Machine-learning estimates, not calculations

Crystal; Space group; System; Theory; Migration barrier [eV]
zinc-blende InP; -; K_i migration, charge state +1; surrogate r2SCAN; 1.11
wurtzite GaN; -; O_i migration, charge state -2; ML-predicted r2SCAN; 1.67
fluorite-type NiSi2; -; vacancy-assisted diffusion of substitutional fluorine on nickel sites; surrogate r2SCAN; 2.89
hcp Co; -; N_i migration; ML-estimated r2SCAN; 1.09
TiSi2; Fddd; Ta migration by the vacancy mechanism, C54, on Si's site, paired with a vacancy of Si; surrogate r2SCAN; 1.66
4H-CSi; -; vacancy-assisted diffusion of substitutional yttrium on silicon sites, charge state +3; ML-predicted r2SCAN; 4.65
wurtzite OZn; -; vacancy-assisted diffusion of substitutional iron on zinc sites, charge state -3; ML-predicted r2SCAN; 1.02
zinc-blende SZn; -; vacancy-assisted diffusion of substitutional silicon on sulfur sites, charge state -2; estimated r2SCAN; 2.79
LiTaO3; R3c; Si migration by the vacancy mechanism, rhombohedral, on O's site, paired with a vacancy of O, charge -2; ML-estimated r2SCAN; 3.77
tetragonal O2Zr; -; Sn_i migration, charge state +4; ML-predicted r2SCAN; 2.7
ordered crystalline GaInO4Zn; -; Al_i migration, charge state +1; ML-predicted HSE06; 1.16
bcc Ta; -; vacancy-assisted diffusion of substitutional yttrium on tantalum sites; estimated r2SCAN; 1.08